Estimates, from a fitted model

ML-estimated mean atomic volume [Å³/atom]
ZnBi₄ 30.4
Pr2InSn2 28.1
Pr₃Ni₂Si₂Cu₃ 18.67
Sc₁.₄₉Yb₀.₅₁Si₂O₇ 11.87
RbAuSe₂ 29.3
Y₈In₂Si₂O₁₉ 13.38
Pd₅As₂ 15.18
K₂CdGeO₄ 16.40